According to ML-r²SCAN+rVV10 with HSE06 band edges, a rhodium vacancy defect in RhGeS3 (R-3) (in the growth regime where the defect forms most readily) (remark: further charges may be stable) has a formation energy with the Fermi level at midgap of 2.10 eV.

At the ML-DFT-HSE06 level, a silicon-on-zinc antisite in ZnNa2Si5O12 (P2/c) (remark: further charges may be stable) shows a donor level (0/+1) above Ev of 4.76 eV.

According to ML-DFT-r2SCAN, TaZr2Y (P4/mmm) has a ħω_p of 4.17 eV.

At the ML-r²SCAN+rVV10 level, 1L TiS3 on a Pb (111) electrode shows a Wad (unrelaxed) of 0.50 J/m².

According to ML-r²SCAN+rVV10 with HSE06 band edges, the Fe (110)/Li3N (11-20) interface, coincidence cell 2 (remark: this method failed a lab check) has an n-type SBH of 0.34 eV.

At the ML-DFT-PBEsol level, the (0001) face of VAcGe3 (P6_3/mmc) shows an E_vac − EF of 3.44 eV.

At the ML-DFT-r2SCAN level, the (100) face of WPd3Tl12Ca9 (P4mm) shows an Ead of H using r²SCAN of -0.46 eV.

At the ML-r²SCAN+rVV10 with HSE06 band edges level, LuTaO4 (010) on AgTcO4 (112) shows a VBO (LuTaO4 relative to AgTcO4) of -0.61 eV.

According to ML-DFT-HSE06, AgCa2AsO (P6_3/mmc) has an E_f of -1.65 eV/atom.

According to ML-DFT-r2SCAN, amorphous W78Ti16Co6 (remark: a learned potential made the glass) has an energy of formation of 0.32 eV/atom.

According to ML-DFT-r2SCAN, AlCu5O4 (P1) has an E_f of -1.14 eV/atom.

According to ML-PBEsol + spin-orbit coupling, InPt5As (P4/mmm) has a room-temperature resistivity of 20.3 micro-ohm cm.

According to ML-DFT-r2SCAN, the (110) face of Cd12Si7Te2 (C2/m) has a γ_surf of 0.47 J/m².

According to ML-r²SCAN+rVV10 with HSE06 band edges, Rh (111) on top of Ga2O3 (010) (β-gallia type) has an n-type SBH of 1.39 eV.

According to ML-r²SCAN with HSE06 band edges, the PdPb2/Si (111) interface, with interfacial In (remark: this method failed a lab check) has an n-type SBH of 0.69 eV.

According to ML-r²SCAN+rVV10, Zr0.91Al0.05In0.04O1.955 glass (remark: a learned potential made the glass) has an energy of formation of -3.58 eV/atom.

At the ML-DFT-PBEsol level, Ho2H (C222) (remark: 4f levels left out) shows an estimated bandgap energy of 0.00 eV.

According to an ML model of a learned potential, Al0.55La0.37Mg0.08O1.46 glass has a ρ of 4.42 g/cm3.

According to ML-r²SCAN+rVV10 with HSE06 band edges, Fd-3m LiGa(110) on F-43m BeTe(110) (remark: this method failed a lab check) has an n-type SBH of 1.22 eV.

According to ML-DFT-r2SCAN, the PtGe2/CdTe (110) interface has an interfacial energy per unit area (γ_int) of 0.75 J/m².

At the ML-r²SCAN with HSE06 band edges level, the Pt2Te3/AlN (10-10) interface (remark: this method failed a lab check) shows an n-type SBH of 3.14 eV.

At the ML-DFT-r2SCAN level, the (100) face of Ca2AgAs2O8 (C2/m) (from the bulk band edges) shows a VBM depth below vacuum of 6.70 eV.

According to ML-r²SCAN+rVV10 with HSE06 band edges, InGaO3 (0001) on IrF3 (0001) has a VBO (InGaO3 relative to IrF3) of -1.71 eV.

At the ML-r²SCAN+rVV10 level, the (001) face of ordered Cd0.5Zn0.5Te (P-4m2) shows a VBM depth below vacuum of 5.37 eV.